Surrogate-model predictions

According to estimated DFT-HSE06, a defect pair of an interstitial copper atom and a native gallium interstitial (Cu_{i}–Ga_{i}) in gallium mononitride has a pairing energy (positive if bound) for (Cu_{i}–Ga_{i})⁰ formed from Cu_{i}⁻¹ + Ga_{i}⁺¹ of 1.66 eV. According to ML-estimated DFT-HSE06, a defect pair of an iodine substitutional on oxygen and a sodium substitutional on silicon (I_{O}–Na_{Si}) in α-quartz silicon(IV) oxide (remark: shallow levels aren't counted) has an acceptor level (0/−1) above E_v of 3.59 eV. At the ML-predicted DFT-HSE06 level, a defect pair of a boron substitutional on hafnium and a native oxygen interstitial (B_{Hf}–O_{i}) in o-hafnium(IV) oxide in Pca21 shows a pairing energy (positive if bound) for neutral pair from neutral constituents of 1.36 eV. According to surrogate DFT-HSE06, a defect pair of a nitrogen substitutional on oxygen and an interstitial manganese atom (N_{O}–Mn_{i}) in bixbyite diindium trioxide (remark: shallow levels aren't counted) has a transition level (+4/+3) above E_v of 0.33 eV. At the estimated DFT-HSE06 level, a defect pair of an arsenic substitutional on oxygen and a tin substitutional on zirconium (As_{O}–Sn_{Zr}) in monoclinic zirconium(IV) oxide (remark: shallow levels aren't counted) shows a triple donor level (+3/+2) above E_v of 2.24 eV. At the ML-predicted DFT-HSE06 level, a defect pair of a bismuth substitutional on silicon and an oxygen substitutional on carbon (Bi_{Si}–O_{C}) in 4H-carborundum in P63mc shows a pairing energy (positive if bound) for (Bi_{Si}–O_{C})⁻¹ formed from Bi_{Si}⁻¹ + O_{C}⁰ of 1.96 eV. At the ML-predicted DFT-HSE06 level, a defect pair of a boron substitutional on gallium and a niobium substitutional on gallium (B_{Ga}–Nb_{Ga}) in gallium monoarsenide shows a pairing energy (positive if bound) for (B_{Ga}–Nb_{Ga})⁺¹ formed from B_{Ga}⁰ + Nb_{Ga}⁺¹ of 0.03 eV. According to estimated DFT-r2SCAN, diffusion of zinc-site silicon via zinc vacancies in zinc monoselenide (q = 0) has a migration barrier of 1.93 eV.